compound  space group  functional  electron effective mass [electron masses]
MnV2Zn2CuO9  Fddd  ML-r2SCAN+U  9
Se$_{7}$H$_{14}$Br$_{2}$O$_{3}$  Pmn2$_{1}$  ML-r2SCAN+rVV10  1.6
HfH$_{2}$S  R3m  ML-r2SCAN  0.4
HfLa$_{2}$SrO$_{6}$  R3  ML-r2SCAN  0.7
C$_{10}$H$_{16}$N$_{2}$O$_{8}$  P$\bar{1}$  ML-r2SCAN+rVV10  6
OsNaCsO$_{4}$  I$\bar{4}$  ML-r2SCAN  7
Fe2Se(CSe3)2  C2/c  ML-r2SCAN+U+rVV10  3
CaSb$_{2}$S$_{2}$F$_{4}$  I4/mmm  ML-r2SCAN  0.27
Cs2KRhCl6  Fm-3m  ML-r2SCAN+rVV10  1.0
AgCu$_{3}$Tm$_{4}$Se$_{8}$  P3m1  ML-r2SCAN  0.7
RbKPtP2  Cmcm  ML-r2SCAN+rVV10  0.9
C3H6AuIN2Se  P21/c  ML-r2SCAN+rVV10  1.6
Ni$_{5}$ZrO$_{10}$B$_{2}$  Pmc2$_{1}$  ML-r2SCAN  2.4
ZnMo2O5  Cmcm  ML-r2SCAN+U  4
Ge$_{2}$SiN$_{4}$  P2$_{1}$/m  ML-r2SCAN  0.3
ScGa$_{3}$O$_{6}$  R$\bar{3}$  ML-r2SCAN+rVV10  0.3
CsPuSnTe3  P21/m  ML-r2SCAN+rVV10  10
Sc$_{2}$H$_{2}$TeSe  P$\bar{3}$m1  ML-r2SCAN  0.6
PtCaSr$_{3}$O$_{6}$  R$\bar{3}$c  ML-r2SCAN  6
GdLi$_{3}$At$_{6}$  C2  ML-r2SCAN+rVV10  15
Bi$_{4}$Ti$_{8}$Li$_{3}$KO$_{24}$  Pma2  ML-r2SCAN, without spin-orbit coupling, over all directions  1.6
BiLa$_{3}$O$_{6}$  P2$_{1}$/m  ML-r2SCAN  1.9
Suzuki-type VLi$_{6}$Cl$_{8}$  -  ML-r2SCAN+U+rVV10  4
K$_{5}$SbO  Immm  ML-r2SCAN+rVV10  0.21